Neural-network predictions for materials that may not exist

Ir(111) bonded to PbWO₄(001) by ML-r2SCAN+rVV10 with HSE06 band edges → E_c − E_F at the interface 1.9 eV